Neural-network predictions for materials that may not exist

* interface between TaRu and a-HfO2: ML-r²SCAN (remark: a learned potential made the glass; this method failed a lab check) WF_eff 3.9 eV
* interface between Re3Y and a-HfO2, with 4.5 interfacial O atoms per nm²: ML-r²SCAN (remark: a learned potential made the glass; this method failed a lab check) WF_eff 3.7 eV
* interface between HfSr and a-HfO2, with 7 interfacial O atoms per nm²: ML-r²SCAN (remark: a learned potential made the glass; this method failed a lab check) WF_eff 3.3 eV
* RhZn on amorphous HfO2: ML-r²SCAN (remark: a learned potential made the glass; this method failed a lab check) WF_eff 4.1 eV
* crystalline MoWC2 on amorphous ZrO2 with 7 O/nm² between them: ML-r²SCAN (remark: a learned potential made the glass; this method failed a lab check) WF_eff 4.4 eV
* AlMo on amorphous ZrO2 with 7 O/nm² between them: ML-r²SCAN (remark: a learned potential made the glass; this method failed a lab check) WF_eff 3.8 eV
* interface between largely disordered Cu3Ba and a-ZrO2, with 4.5 interfacial O atoms per nm²: ML-r²SCAN (remark: a learned potential made the glass; this method failed a lab check) WF_eff 3.7 eV
* Bi3Pd on amorphous ZrO2: ML-r²SCAN (remark: a learned potential made the glass; this method failed a lab check) WF_eff 4.4 eV
* interface between NbAl and a-Al2O3, with 4.5 interfacial O atoms per nm²: ML-r²SCAN (remark: a learned potential made the glass; this method failed a lab check) WF_eff 4.2 eV
* interface between crystalline Ru3Ti and a-Al2O3: ML-r²SCAN (remark: a learned potential made the glass; this method failed a lab check) WF_eff 4.5 eV
* interface between V3Nb and a-ZrO2: ML-r²SCAN (remark: a learned potential made the glass; this method failed a lab check) WF_eff 3.9 eV
* interface between ZrW and a-SiO2: ML-r²SCAN (remark: a learned potential made the glass; this method failed a lab check) WF_eff 3.7 eV